| Formula | Space group | Method | 650 nm reflectance [%] |
|---|---|---|---|
| RuW5Mo4 | P4/mmm | ML-DFT (r2SCAN) | 60.5 |
| In2N | Pnnm | ML-DFT (r2SCAN) | 46.6 |
| B4CrMn2 | Immm | ML-DFT (r2SCAN) | 53.3 |
| BaPd6Zn5 | Cmmm | ML-DFT (r2SCAN) | 60.8 |